# Approximate values from a learned model (not simulated directly)

- Si₃₂.₉Mg₆.₃O₃₈.₃N₂₂.₅ glass: ML-DFT-r2SCAN (remark: a learned potential made the glass) estimated energy gap including band tails 3.51 eV